# Learned estimates of DFT results for possibly hypothetical materials (not calculations)

With ML-DFT (r2SCAN), we obtain for tetragonal LaInGe$_{2}$ [P4$_{2}$mc] a predicted band gap of 0.00 eV.

With ML-DFT (r2SCAN), we obtain for orthorhombic ZnInAl [P2$_{1}$2$_{1}$2$_{1}$] a predicted band gap of 0.00 eV.